# Approximate values from a learned model for materials that may not exist

When the Ta2O3(01-12) surface in R-3 is calculated with ML-DFT-r2SCAN, the specific surface energy is 1.33 J/m^2.
We ran ML-DFT-r2SCAN on the La2MgB9(0001) surface in R3m and found that its specific surface energy is 1.52 J/m^2.
When the (110) surface plane of LiSnO(AsO4) in C2/c is calculated with ML-DFT-r2SCAN, the specific surface energy is 0.90 J/m^2.
When the (210) surface of Li3Hg4Ga in P4/mmm is calculated with ML-DFT-r2SCAN, the specific surface energy is 0.50 J/m^2.